{"compound": "Ce2RuO6", "space_group": "Immm", "system": "(101) facet", "method": "an ML model of the study of adsorption in HSE06+D4 (starting from r2SCAN's structures)", "adsorption energy of CO by HSE06+D4 [eV]": -1.12}
{"compound": "PrNi2Si2", "space_group": "I4/mmm", "system": "(103) facet", "method": "an ML model of the study of adsorption in HSE06+D4 (starting from r2SCAN+rVV10's structures)", "adsorption energy of O by HSE06+D4 [eV]": -1.65}